Crystal & Symmetry & Case & Theory & Remark & Result \\
\hline
ErKO2 & R-3m, No. 166 & substitutional Tb on the Er site, at the allowed chemical potentials that minimize its formation energy & ML-r²SCAN with HSE06 band edges & further charges may be stable & formation energy (E_F = E_g/2) -0.03 eV \\
SrZr4As6O24 & R-3, No. 148 & substitutional Sc on the Zr site, at the allowed chemical potentials that minimize its formation energy & ML-r²SCAN with HSE06 band edges & further charges may be stable & formation energy (E_F = E_g/2) 0.27 eV \\
V4Ca6BaO17 & Pmmn, No. 59 & Ba vacancy, at the allowed chemical potentials that minimize its formation energy & ML-r²SCAN with HSE06 band edges & further charges may be stable & formation energy (E_F = E_g/2) 1.37 eV \\
Ga8SbAs7 & F-43m & As vacancy, in the growth that favours it most & ML-r²SCAN with HSE06 band edges & further charges may be stable & formation energy (E_F = E_g/2) 2.39 eV \\
InAl3As4 & P-43m & Rh on Al's site & an ML model of the study of a defect (r²SCAN, against HSE06's band edges, with one trapped carrier's self-interaction removed) & further charges may be stable & defect formation energy E_f (E_F at midgap, most favorable chemical potentials) 2.36 eV \\
V3CuO8 & P21/c, No. 14 & antisite vanadium on the Cu sublattice, at the allowed chemical potentials that minimize its formation energy & ML-r²SCAN with HSE06 band edges & further charges may be stable & formation energy (E_F = E_g/2) 0.49 eV \\
chalcopyrite CuBS2 & - & substitutional F on the S site, at the allowed chemical potentials that minimize its formation energy & ML-r²SCAN with HSE06 band edges & further charges may be stable & formation energy (E_F = E_g/2) 2.08 eV \\
ScGaAg2Se4 & I-4, No. 82 & antisite Ag on the Ga sublattice, at the allowed chemical potentials that minimize its formation energy & ML-r²SCAN+rVV10 with HSE06 band edges & further charges may be stable & formation energy (E_F = E_g/2) 0.94 eV \\
Ba3Te2O9 & P63/mmc, No. 194 & substitutional As on the O site & an ML model of the study of a defect (r²SCAN, against HSE06's band edges) & further charges may be stable & defect formation energy E_f (E_F at midgap, most favorable chemical potentials) 5.76 eV \\
AgBiP2Se6 & R-3 & As on Se's site, in the growth that favours it most & ML-r²SCAN+rVV10 with HSE06 band edges & further charges may be stable & formation energy (E_F = E_g/2) 0.86 eV \\
CuNaO & I4/mmm, No. 139 & Cu vacancy, at the allowed chemical potentials that minimize its formation energy & ML-r²SCAN with HSE06 band edges & further charges may be stable & formation energy (E_F = E_g/2) 0.97 eV \\
BeSiAsP & I212121, No. 24 & substitutional Al on the Be site, at the allowed chemical potentials that minimize its formation energy & ML-r²SCAN with HSE06 band edges & further charges may be stable & formation energy (E_F = E_g/2) 0.31 eV \\
PbLi8O6 & R-3, No. 148 & substitutional Cu on the Pb site, at the allowed chemical potentials that minimize its formation energy & ML-r²SCAN with HSE06 band edges & further charges may be stable & formation energy (E_F = E_g/2) 1.53 eV \\
WMgO4 & P2/c, No. 13 & substitutional Ta on the W site, at the allowed chemical potentials that minimize its formation energy & ML-r²SCAN with HSE06 band edges & further charges may be stable & formation energy (E_F = E_g/2) 0.45 eV \\
Mn3Pb2O8 & C2/m, No. 12 & O interstitial, at the allowed chemical potentials that minimize its formation energy & ML-r²SCAN+rVV10 with HSE06 band edges & further charges may be stable & formation energy (E_F = E_g/2) 1.64 eV \\
ZnMg2Se2S & Cmc21, No. 36 & substitutional Al on the Mg site, at the allowed chemical potentials that minimize its formation energy & ML-r²SCAN with HSE06 band edges & further charges may be stable & formation energy (E_F = E_g/2) -0.40 eV \\
Ba5Sb4 & Cmce & C on Sb's site, in the growth that favours it most & ML-r²SCAN+rVV10 with HSE06 band edges & further charges may be stable & formation energy (E_F = E_g/2) 3.86 eV \\
ordered Cd0.75Zn0.25Te & I-42m, No. 121 & H interstitial, at the allowed chemical potentials that minimize its formation energy & ML-r²SCAN+rVV10 with HSE06 band edges & further charges may be stable & formation energy (E_F = E_g/2) 2.01 eV \\
ZrBa2O4 & I4/mmm, No. 139 & substitutional Ti on the Zr site & an ML model of the study of a defect (r²SCAN, against HSE06's band edges, with one trapped carrier's self-interaction removed) & further charges may be stable & defect formation energy E_f (E_F at midgap, most favorable chemical potentials) 0.18 eV \\
Sb8Se3O9 & P-1, No. 2 & substitutional Sn on the Sb site, at the allowed chemical potentials that minimize its formation energy & ML-r²SCAN+rVV10 with HSE06 band edges & further charges may be stable & formation energy (E_F = E_g/2) 0.69 eV \\
CuRbH2F8 & P42/mnm, No. 136 & antisite Rb on the F sublattice, at the allowed chemical potentials that minimize its formation energy & ML-r²SCAN with HSE06 band edges & further charges may be stable & formation energy (E_F = E_g/2) 1.69 eV \\
Sb2Te3 & Fddd, No. 70 & H interstitial & an ML model of the study of a defect (r²SCAN+rVV10, against HSE06's band edges) & further charges may be stable & defect formation energy E_f (E_F at midgap, most favorable chemical potentials) 1.57 eV \\
ZnBa2O3 & C2/c, No. 15 & Ag interstitial & an ML model of the study of a defect (r²SCAN, against HSE06's band edges) & further charges may be stable & defect formation energy E_f (E_F at midgap, most favorable chemical potentials) 3.22 eV \\
Na2Se & Fm-3m, No. 225 & substitutional S on the Se site, at the allowed chemical potentials that minimize its formation energy & ML-r²SCAN+rVV10 with HSE06 band edges & further charges may be stable & formation energy (E_F = E_g/2) 0.00 eV \\